Rough figures, taken from calculations and perturbed at random.

Q: What is the approximate r²SCAN with HSE06 band edges hole barrier for WIr3 on F-terminated diamond(001) (remark: this method failed its lab check)? A: 3.59 eV.
In this work, the hole barrier for largely disordered Zr3Pt on amorphous Al2O3 with 4.5 O/nm² between them (remark: a learned potential made the glass; doubtful) at the approximate r²SCAN with HSE06 band edges level is 5.0 eV.
Q: What is the approximate r²SCAN+rVV10 with HSE06 band edges hole barrier for bcc W(100) on a Ba4As2O(001) substrate (remark: this method failed a lab check: a barrier's change between two metals on one substrate)? A: about 1.4 eV.
Our approximate r²SCAN with HSE06 band edges estimate of the hole barrier for Mo3Os on Si(110) (remark: this method failed its lab check) is about 0.91 eV.
Note on the interface between TaPt2 and GaN(0001) (remark: this method failed its lab check): hole barrier with approximate r²SCAN with HSE06 band edges is 2.22 eV.
Turning to a Hf0.6B0.4O1.8 gate dielectric on 4H-SiC (remark: a learned potential made the glass), the approximate r²SCAN with hybrid band edges hole barrier amounts to about 2.34 eV.
If approximate r²SCAN with HSE06 band edges is used for crystalline HfTa/HfSiO4, with 7 O/nm² at the interface (remark: a learned potential made the glass; doubtful), the resulting hole barrier is about 4.72 eV.
The short answer is that the approximate r²SCAN with HSE06 band edges hole barrier for WIr3 on BAs(001) (remark: this method failed its lab check) is 0.31 eV.
For the interface between MgIr2 and ZnO(0001) (remark: this method failed its lab check), approximate r²SCAN with HSE06 band edges gives the hole barrier as 3.73 eV.
System: the interface between Lu and SiGe(110); functional: approximate r²SCAN with HSE06 band edges; hole barrier: about 0.78 eV.
At the approximate r²SCAN+rVV10 with HSE06 band edges level, the hole barrier for PtGe(011) on a Pb3O4(110) substrate (remark: this method failed a lab check: a barrier's change between two metals on one substrate) is about 1.6 eV.
The approximate r²SCAN with HSE06 band edges hole barrier for CaIr/ZrO2 (remark: a learned potential made the glass; doubtful) is 4.69 eV.
In this work, the hole barrier for Sn(101) on an InSe(0001) (P-6m2) substrate (remark: this method failed a lab check: a barrier's change between two metals on one substrate) at the approximate r²SCAN+rVV10 with HSE06 band edges level is 1.36 eV.
Evaluating the hole barrier for a Si0.8Ga0.2O1.38N0.35 gate dielectric on Ga2AsSb (remark: a learned potential made the glass; this method failed its lab check) with approximate r²SCAN with hybrid band edges gives 3.3 eV.
The entry for the interface between MoAl5 and AlGaN2(0001) (remark: this method failed its lab check) records the approximate r²SCAN with HSE06 band edges hole barrier as about 3.09 eV.
For Sb(0001) on a Mg2Si(111) substrate (remark: this method failed a lab check: a barrier's change between two metals on one substrate), the hole barrier at the approximate r²SCAN+rVV10 with HSE06 band edges level of theory is about 0.03 eV.
The approximate r²SCAN with hybrid band edges prediction for the hole barrier of a Hf0.8Al0.2O1.9 gate dielectric on 3C-SiC (remark: a learned potential made the glass; this method failed its lab check) is about 1.4 eV.
